Surrogate-model predictions

{"formula": "wurtzite AlN", "sg": "P6_3mc", "case": "vacancy–vacancy defect pair (Vac_Al–Vac_Al)", "xc": "ML-predicted HSE06 hybrid DFT", "complex binding energy for Vac_Al^{3-} + Vac_Al^{3-} → (Vac_Al–Vac_Al)^{6-} (positive if bound) [eV]": -2.89}
{"formula": "diamond-cubic Ge", "sg": "Fd-3m", "case": "Te on Ge's site next to a vacancy of Ge", "xc": "ML-predicted HSE06 hybrid DFT", "complex binding energy for Te_Ge^{2+} + Vac_Ge^{2-} → (Te_Ge–Vac_Ge)^{0} (positive if bound) [eV]": 2.06}
{"formula": "monoclinic ZrO2", "case": "C–Hf defect pair (C_Zr–Hf_Zr)", "xc": "ML-HSE06 hybrid DFT", "complex binding energy for C_Zr^{4-} + Hf_Zr^{0} → (C_Zr–Hf_Zr)^{4-} (positive if bound) [eV]": 0.13}
{"formula": "4H-SiC", "case": "Pd–F defect pair (Pd_C–F_i)", "xc": "ML-predicted HSE06 hybrid DFT", "complex binding energy for neutral pair from neutral constituents (positive if bound) [eV]": 2.73}
{"formula": "2H-MoS2", "sg": "P6_3/mmc", "case": "Ga–Fe defect pair (Ga_S–Fe_i)", "xc": "ML-predicted HSE06 hybrid DFT", "complex binding energy for Ga_S^{0} + Fe_i^{+} → (Ga_S–Fe_i)^{+} (positive if bound) [eV]": 1.14}
{"formula": "alpha-quartz SiO2", "sg": "P3221", "case": "C on Si's site next to Si on O's site", "xc": "ML-predicted HSE06 hybrid DFT", "complex binding energy for Fermi level at the conduction band minimum (positive if bound) [eV]": 2.12}
{"formula": "diamond cubic Si", "sg": "Fd-3m", "case": "Pt on Si's site next to interstitial Mn", "xc": "ML-estimated HSE06 hybrid DFT", "complex binding energy for Pt_Si^{0} + Mn_i^{+} → (Pt_Si–Mn_i)^{+} (positive if bound) [eV]": 1.27}
{"formula": "zinc-blende InP", "sg": "F-43m", "case": "Si–Y defect pair (Si_In–Y_In)", "xc": "ML-predicted HSE06 hybrid DFT", "complex binding energy for Fermi level in the middle of the gap (positive if bound) [eV]": 0.07}
{"formula": "zinc-blende GaAs", "case": "S–Y defect pair (S_As–Y_Ga)", "xc": "ML-HSE06 hybrid DFT", "complex binding energy for neutral pair from neutral constituents (positive if bound) [eV]": 0.33}
{"formula": "bromellite (BeO)", "case": "C–C defect pair (C_O–C_O)", "xc": "ML-predicted HSE06 hybrid DFT", "complex binding energy for C_O^{0} + C_O^{0} → (C_O–C_O)^{0} (positive if bound) [eV]": 3.64}
{"formula": "HfO2", "sg": "Pca2_1", "case": "Lu–S defect pair (Lu_Hf–S_O)", "xc": "ML-estimated HSE06 hybrid DFT", "complex binding energy for Fermi level at the host's own trapped hole's level (positive if bound) [eV]": 1.2}
{"formula": "hexagonal GaN", "case": "Nb–O defect pair (Nb_Ga–O_N)", "xc": "surrogate HSE06 hybrid DFT", "complex binding energy for Nb_Ga^{+} + O_N^{+} → (Nb_Ga–O_N)^{2+} (positive if bound) [eV]": -0.46}
{"formula": "alpha-Al2O3", "sg": "R-3c", "case": "S on O's site next to Ti on Al's site", "xc": "ML-estimated HSE06 hybrid DFT", "complex binding energy for S_O^{2+} + Ti_Al^{+} → (S_O–Ti_Al)^{3+} (positive if bound) [eV]": -0.5}
{"formula": "β-Ga2O3", "case": "Cl–Se defect pair (Cl_O–Se_O)", "xc": "ML-HSE06 hybrid DFT", "complex binding energy for Fermi level at the conduction band minimum (positive if bound) [eV]": 0.04}
{"formula": "InGaZnO4", "sg": "P2/m", "case": "Ca–Mg defect pair (Ca_Zn–Mg_Zn), alloy with ordered site occupancy", "xc": "surrogate HSE06 hybrid DFT", "complex binding energy for neutral pair from neutral constituents (positive if bound) [eV]": 0.03}
{"formula": "zinc-blende GaP", "sg": "F-43m", "case": "C on Ga's site next to Ca on Ga's site", "xc": "ML-HSE06 hybrid DFT", "complex binding energy for C_Ga^{0} + Ca_Ga^{-} → (C_Ga–Ca_Ga)^{-} (positive if bound) [eV]": 0.6}
{"formula": "CuAu-I ordered InGaAs2", "case": "La–P defect pair (La_In–P_In), alloy with ordered site occupancy", "xc": "ML-predicted HSE06 hybrid DFT", "complex binding energy for Fermi level at the conduction band minimum (positive if bound) [eV]": 0.33}
{"formula": "h-BN", "sg": "P63/mmc", "case": "As on B's site next to C on B's site", "xc": "surrogate HSE06 hybrid DFT", "complex binding energy for As_B^{0} + C_B^{+} → (As_B–C_B)^{+} (positive if bound) [eV]": 0.65}
{"formula": "zinc-blende ZnS", "sg": "F-43m", "case": "Cu–N defect pair (Cu_Zn–N_i)", "xc": "estimated HSE06 hybrid DFT", "complex binding energy for Cu_Zn^{-} + N_i^{0} → (Cu_Zn–N_i)^{-} (positive if bound) [eV]": 0.44}
{"formula": "cubic Y2O3", "sg": "Ia-3", "case": "Cl on O's site next to interstitial H", "xc": "ML-estimated HSE06 hybrid DFT", "complex binding energy for Cl_O^{0} + H_i^{-} → (Cl_O–H_i)^{-} (positive if bound) [eV]": 0.22}
{"formula": "α-quartz GeO2", "case": "Sr–Ti defect pair (Sr_Ge–Ti_Ge)", "xc": "estimated HSE06 hybrid DFT", "complex binding energy for Sr_Ge^{+} + Ti_Ge^{0} → (Sr_Ge–Ti_Ge)^{+} (positive if bound) [eV]": 0.81}
{"formula": "diamond (C)", "case": "Pd–vacancy defect pair (Pd_C–Vac_C)", "xc": "ML-predicted HSE06 hybrid DFT", "complex binding energy for neutral pair from neutral constituents (positive if bound) [eV]": 8.91}
{"formula": "HfZrO4", "sg": "Pc", "case": "Fe–vacancy defect pair (Fe_Zr–Vac_Hf), alloy with ordered site occupancy", "xc": "estimated HSE06 hybrid DFT", "complex binding energy for Fermi level at the host's own trapped hole's level (positive if bound) [eV]": 0.51}
{"formula": "rutile SnO2", "sg": "P4_2/mnm", "case": "Be–Be defect pair (Be_Sn–Be_i)", "xc": "estimated HSE06 hybrid DFT", "complex binding energy for Be_Sn^{0} + Be_i^{2+} → (Be_Sn–Be_i)^{2+} (positive if bound) [eV]": 1.19}
{"formula": "β-Si3N4", "sg": "P63/m", "case": "Hf on Si's site next to Nb on Si's site", "xc": "estimated HSE06 hybrid DFT", "complex binding energy for Hf_Si^{0} + Nb_Si^{0} → (Hf_Si–Nb_Si)^{0} (positive if bound) [eV]": 0.4}
{"formula": "sphalerite ZnSe", "case": "Al–Hf defect pair (Al_Zn–Hf_Zn)", "xc": "ML-predicted HSE06 hybrid DFT", "complex binding energy for Al_Zn^{+} + Hf_Zn^{+} → (Al_Zn–Hf_Zn)^{2+} (positive if bound) [eV]": -0.26}
{"formula": "cubic ZnTe", "case": "Si–H defect pair (Si_Zn–H_i)", "xc": "ML-HSE06 hybrid DFT", "complex binding energy for neutral pair from neutral constituents (positive if bound) [eV]": 1.99}